According to ML-r2SCAN meta-GGA, a (110)-oriented surface of Ta3GaC (space group Pm-3m, cubic) has a surface formation energy of 2.35 J/m2.

At the ML-r2SCAN meta-GGA level, a (11-29)-oriented surface of LiRh3O6 (space group R-3m, rhombohedral) shows a surface formation energy of 1.07 J/m2.

At the ML-r2SCAN meta-GGA level, a (111)-oriented surface of Ir19Pt3Zn8 (space group Cm, monoclinic) shows a surface formation energy of 2.20 J/m2.

At the ML-r2SCAN meta-GGA level, a (100)-oriented surface of NdCu4In8 (space group I4/mmm, tetragonal) shows a surface formation energy of 0.58 J/m2.

At the ML-r2SCAN meta-GGA level, a (010)-oriented surface of GaSnI4 (space group C2/m, monoclinic) shows a surface formation energy of 0.05 J/m2.

At the ML-r2SCAN meta-GGA level, the (011) surface of LiGd2Mg2AsO4 (space group Ama2) shows a surface formation energy of 1.04 J/m2.

At the ML-r2SCAN meta-GGA level, a (10-12)-oriented surface of Mo2SiSb (space group P-6m2, hexagonal) shows a surface formation energy of 1.76 J/m2.

At the ML-r2SCAN meta-GGA level, a (001)-oriented surface of TbNi2Ge2 (space group I4/mmm, tetragonal) shows a surface formation energy of 1.54 J/m2.